Machine-learning estimates, not calculations

Compound	Functional	Remark	Interface separation energy [J/m2]
P6/mmm CoSn(20-21)/P6_3/mmc Ti2AlC(0001)	estimated r2SCAN+rVV10	-	3.9
I4/mcm Co2B(101)/Pm-3n V3Si(111)	estimated r2SCAN+rVV10	-	4.8
P4/mbm Hf3Ge2(110)/F-43m CdS(110)	estimated r2SCAN+rVV10	this method failed a lab check: work of separation	2.2
Fd-3m Ge(100)/I-4 Cu2ZnGeTe4(100)	estimated r2SCAN+rVV10	-	1.1